Estimates for ideal, clean interfaces

compound	theory	work of separation W<sub>sep</sub> [J m⁻²]
film of tetragonal CuInS<sub>2</sub>(101) on loellingite FeAs<sub>2</sub>(001)	estimated r2SCAN+rVV10	1.41